Estimates, from a fitted model

# ML-estimated longitudinal sound velocity [km/s]; ML-estimated formation enthalpy per atom [eV/atom]
Zr₀.₉₄Mn₀.₀₆ | 4.31, -0.06
Mn0.571Hg0.5Ag0.02Zn0.009Te | 3.01, -0.33
K₃BaMn₃Zn₂Sb₅ | 3.36, -0.53
Tb₂CS | 5.2, -1.55
Na0.45Ca0.09Al1.55Si2.91O8 | 7.9, -3.23
ZnH₄SO₆ | 4.88, -1.40
ZnTiNi₂As₂ | 5.2, -0.58
CaW₂ | 4.37, 0.21
Zr₂NiC | 6.0, -0.73
Y₃Bi₄Ni₃ | 3.86, -0.70
Al₀.₀₁In₀.₉₉As | 4.17, -0.30
Al₀.₄Ir₀.₆ | 5.2, -0.71
cubic Mg₂Ge₀.₇₉Sn₀.₁₈₄Si₀.₀₁₆Sb₀.₀₁ (#225) | 5.7, -0.34
Li₂Sn₃Pt | 3.62, -0.54
Zn₂SiLi₂O₅ | 6.4, -2.44
AlTl₂InTe₄ | 2.46, -0.46
Ba₀.₄₂Ni₄Sb₇Sn₅ | 4.30, -0.26
V0.98Hf0.02 | 5.8, -0.04
PrFePb | 3.36, -0.35
RbNaSe | 3.22, -1.29
YFe₂C | 5.8, -0.32
Cs₂AgF₃ | 2.78, -2.26
AgCdGaSe₃ | 3.68, -0.58
Zr0.52Ti0.6Ir0.98In0.9 (F-43m) | 4.60, -0.70
SrMg0.7Ga1.3 | 4.07, -0.38
VTi₂ | 5.4, -0.01
MgHg₄S₅ | 3.40, -0.50
Sr₃Cr₂(GeO₄)₃ | 6.4, -2.59
TlCdAlSe3 | 2.87, -0.76
cubic CdZrPt₂Sb₂ (#216) | 4.07, -0.79
Ti₀.₄Zr₀.₆B₂ | 10.2, -1.08
Mn1.5Mg0.5Si0.49Sn0.5Bi0.01 | 5.1, -0.19